Within ML-r²SCANh, of the electrons alone, at long wavelengths, KTlMgSnO4 (space group R3c) is found to have a RI of 1.93.

Mg6N2Te3 (space group I4/mmm, #139) was studied in ML-hybrid DFT (HSE06), where its electronic polarisability equals 33.6 Å³ per formula unit.

Te_P in rhodium diphosphide (space group P2_1/c, #14) was studied in ML-DD-RSH-CAM (remark: further charges may be stable), where its Ec − ε(+/0) equals 0.00 eV.

Within ML-DFT (r2SCAN), CuPtLaV (space group Amm2, #38) is found to have a total DOS at the Fermi energy of 0.65 per eV per atom.

Within ML-r²SCAN+rVV10, Ti8Ag3Sb4Au3 (space group Imma) is found to have a reflection dip wavelength λ_dip of 480 nm.

Within ML-DFT (r2SCAN), W4Bi3CdTi4Zr3 (space group Fmmm, #69) is found to have a smallest principal value of unscreened ħω_p of 1.91 eV.

Y8As3PS4 (space group R-3m, #166) was studied in ML-DFT (r2SCAN), where its ε″ (interband, 1.25 eV) equals 0.76.

PdCs4P2S8 (space group P-1, #2) was studied in ML-r²SCAN and r²SCAN+rVV10, where its sub-gap reflectivity R equals 0.107.